Machine-learning estimates (not first-principles results).

Within ML-r²SCAN, YRh2Ga [Pnma] (remark: without LO-TO splitting) is found to have a top optical phonon of 259 cm-1.

SmNbSBr₆ [I4̄] was studied in ML-r2SCAN+rVV10 (remark: without LO-TO splitting), where its top optical phonon equals 395 cm-1.

Gd₄Ta₃SbO₁₆ [C2/c] was studied in ML-r²SCAN (remark: without LO-TO splitting), where its top optical phonon equals 833 cm-1.

Mg4AsNSe [I4mm] was studied in ML-r²SCAN (remark: without LO-TO splitting), where its top optical phonon equals 529 cm-1.

Within ML-r2SCAN+rVV10, TlNi₂BS₅ [Pa3̄] (remark: without LO-TO splitting) is found to have a top optical phonon of 774 cm-1.

SnV₄Se₈ [C2/m] was studied in ML-r2SCAN+rVV10 (remark: without LO-TO splitting), where its top optical phonon equals 293 cm-1.

Within ML-r²SCAN, Sr₃Si₂As₄ [P2₁/c] (remark: without LO-TO splitting) is found to have a top optical phonon of 460 cm-1.

InAlHfO5 [P-1] was studied in ML-r2SCAN+rVV10 (remark: without LO-TO splitting), where its top optical phonon equals 844 cm-1.